Sr4Sb2TePt2 in P21 | ML-DFT-r2SCAN | formation energy per atom -1.26 eV atom⁻¹
hexagonal Sc2MnAl3 in P63/mmc | ML-DFT-r2SCAN | formation energy per atom -0.50 eV atom⁻¹
CaW2O6 in P-1 | ML-DFT-r2SCAN | formation energy per atom -2.52 eV atom⁻¹
monoclinic LaCe2YN4 in P2/m | ML-DFT-r2SCAN | formation energy per atom -1.68 eV atom⁻¹